Properties predicted by machine learning for real and hypothetical materials

ML-r2SCAN+U predicts that Mo2MnNiO6 [#146] has a stiffness matrix element C33 of 245 GPa.
ML-r2SCAN meta-GGA predicts that VPt3Se6 [#182] has a stiffness matrix element C33 of 119 GPa.
ML-r2SCAN meta-GGA gives Au15Fe3CdZr3 [#148] a stiffness matrix element C33 of 200 GPa.
ML-r2SCAN meta-GGA gives AgZn2AcO4 [I-42m] a stiffness matrix element C33 of 124 GPa.
ML-r2SCAN meta-GGA predicts that VPdMg2As2 [#187] has a stiffness matrix element C33 of 133 GPa.
ML-r2SCAN meta-GGA predicts that NbAlRh6 [P-6m2] has a stiffness matrix element C33 of 446 GPa.
ML-r2SCAN meta-GGA predicts that Y3Sb5 [#62] has a stiffness matrix element C33 of 100 GPa.
ML-r2SCAN+U+rVV10 predicts that K4C4OI12 [#8] has a stiffness matrix element C33 of 14 GPa.
ML-r2SCAN meta-GGA gives NiMg6Sb [#123] a stiffness matrix element C33 of 80 GPa.
ML-r2SCAN meta-GGA gives Pt12Zn9Mg2Ca4O3 [#1] a stiffness matrix element C33 of 185 GPa.
ML-r2SCAN meta-GGA gives Y6MnGe2S14 [P3] a stiffness matrix element C33 of 77 GPa.
ML-r2SCAN meta-GGA predicts that AuLi2Sb3 [#194] has a stiffness matrix element C33 of 73 GPa.
ML-r2SCAN meta-GGA gives Y3Cd3ReAg6Se2 [P4/mmm] a stiffness matrix element C33 of 111 GPa.
ML-r2SCAN meta-GGA gives Sc5As2Te2 [Cmce] a stiffness matrix element C33 of 136 GPa.
ML-r2SCAN meta-GGA predicts that ordered Mg0.8Zn0.2O [#12] has a stiffness matrix element C33 of 350 GPa.
ML-r2SCAN meta-GGA predicts that TiMnN2 [#194] has a stiffness matrix element C33 of 422 GPa.
ML-r2SCAN meta-GGA gives MnInSc3 [#63] a stiffness matrix element C33 of 121 GPa.
ML-r2SCAN meta-GGA gives MgFeTaB2 [Amm2] a stiffness matrix element C33 of 298 GPa.
ML-r2SCAN meta-GGA gives La3PdSb2 [Pnma] a stiffness matrix element C33 of 96 GPa.
ML-r2SCAN+rVV10 gives N20H20Ti2 [#2] a stiffness matrix element C33 of 37 GPa.
ML-r2SCAN meta-GGA predicts that Ga3IrAg2 [#194] has a stiffness matrix element C33 of 205 GPa.
ML-r2SCAN meta-GGA predicts that Pd2SiP [#59] has a stiffness matrix element C33 of 215 GPa.
ML-r2SCAN meta-GGA gives Ca2IrPdGe [P4/mbm] a stiffness matrix element C33 of 172 GPa.
ML-r2SCAN meta-GGA gives Re2AgF8 [#14] a stiffness matrix element C33 of 56 GPa.
ML-r2SCAN meta-GGA predicts that SrPdBi [P-6m2] has a stiffness matrix element C33 of 51 GPa.
ML-r2SCAN meta-GGA gives Lu3Ti9AlTe24W3 [P4/nmm] a stiffness matrix element C33 of 73 GPa.
ML-r2SCAN meta-GGA predicts that LaTlO2 [#76] has a stiffness matrix element C33 of 76 GPa.
ML-r2SCAN meta-GGA gives IrVTi2As [#123] a stiffness matrix element C33 of 341 GPa.
ML-r2SCAN meta-GGA predicts that SrGe2F11 [#160] has a stiffness matrix element C33 of 54 GPa.
ML-r2SCAN meta-GGA predicts that CaGeF6 [P-1] has a stiffness matrix element C33 of 65 GPa.
ML-r2SCAN meta-GGA predicts that InGaY5 [#123] has a stiffness matrix element C33 of 82 GPa.
ML-r2SCAN meta-GGA gives AuCo3Mg2 [#166] a stiffness matrix element C33 of 205 GPa.